BaSe2Al2 [I4/mmm] by ML-r²SCAN -> unscreened Drude plasma energy 3.0 eV
NdAl3Cu5Si2Pt2 [P4/mmm, #123] by ML-r²SCAN -> unscreened Drude plasma energy 5.0 eV
CaYIn2 [P4/mmm, #123] by ML-r²SCAN -> unscreened Drude plasma energy 4.7 eV
BaAu4Al2 [I4/mmm, #139] by ML-r²SCAN -> unscreened Drude plasma energy 5.1 eV